| Formula | Space group | Functional | Elastic stiffness C44 [GPa] |
|---|---|---|---|
| Y$_{8}$Zr$_{4}$Co$_{4}$Si$_{7}$Ge$_{8}$ | C2, #5 | ML-r²SCAN | 77.0 |
| LiCa$_{2}$Si$_{3}$O$_{8}$(OH) | P$\bar{1}$, #2 | ML-r²SCAN | 44.9 |
| NaBaBi | P$\bar{6}$2m, #189 | ML-r²SCAN+rVV10 | 21.0 |
| Mo$_{3}$CrB$_{4}$ | Amm2, #38 | ML-r²SCAN | 218.4 |
| Ti$_{2}$Mo$_{2}$Ni | I4/mmm, #139 | ML-r²SCAN | 73.7 |
| CuAlSiAs$_{2}$S | C222$_{1}$, #20 | ML-r²SCAN | 48.0 |
| Ca$_{2}$TaN$_{3}$ | C2/c, #15 | ML-r²SCAN | 60.2 |
| NiTe3AsPd | Amm2 | ML-r²SCAN | 22.5 |
| Mg2MnHfN4 | Pmn21 | ML-r²SCAN | 57.9 |
| SrCaZnSb$_{2}$ | P1, #1 | ML-r²SCAN+rVV10 | 22.6 |
| Ca$_{4}$SbAsO | Cmcm, #63 | ML-r²SCAN+rVV10 | 36.9 |
| Ba3W(CN)3 | P63/m, No. 176 | ML-r²SCAN | 17.2 |
| CaTi2Rh2 | P4/nmm | ML-r²SCAN | 24.2 |
| ordered BaAu$_{2}$Al$_{0.5}$Ga$_{1.5}$ | P$\bar{4}$m2, #115 | ML-r²SCAN | 26.6 |
| CsRb$_{3}$BeS$_{2}$F$_{14}$ | P2$_{1}$/m, #11 | ML-r²SCAN | 8.5 |
| ScRhPaAl4 | P4/mmm | ML-r²SCAN | 76.7 |
| Sr$_{4}$Zr$_{5}$ | I4/mmm, #139 | ML-r²SCAN | 22.6 |
| BeCo$_{4}$O$_{8}$ | C2/m, #12 | ML-r²SCAN+U | 68.9 |
| YMgTiAgW$_{2}$ | R3m, #160 | ML-r²SCAN | 41.3 |
| Sr3Mn3RhF9 | Cmmm | ML-r²SCAN | 26.7 |
| Ti$_{3}$NbSe$_{6}$ | R$\bar{3}$, #148 | ML-r²SCAN | 54.1 |
| La$_{4}$Co$_{4}$Cu$_{2}$Sn$_{3}$Rh$_{2}$ | P$\bar{3}$, #147 | ML-r²SCAN | 30.2 |
| Ta$_{4}$Sn$_{5}$ | I4/m, #87 | ML-r²SCAN | 59.3 |
| Sr$_{2}$TiNi$_{4}$Ga$_{3}$ | P$\bar{4}$m2, #115 | ML-r²SCAN | 39.9 |
| ScAl$_{2}$Pt | Fm$\bar{3}$m, #225 | ML-r²SCAN | 84.3 |
| CrSnMnO6 | P-31c | ML-r²SCAN+U | 114.7 |
| Y5Hg2Te | I4/mcm | ML-r²SCAN | 42.0 |
| WRhIr2 | Pmmm | ML-r²SCAN | 215.6 |
| Sc$_{5}$HgGa$_{4}$ | P4/mmm, #123 | ML-r²SCAN | 69.1 |
| La$_{3}$CuSn$_{3}$ | C2/m, #12 | ML-r²SCAN | 39.8 |
| PdCu$_{4}$ZnSb | P4/nmm, #129 | ML-r²SCAN | 50.7 |
| AlSiS3 | P-31m | ML-r²SCAN+rVV10 | 2.6 |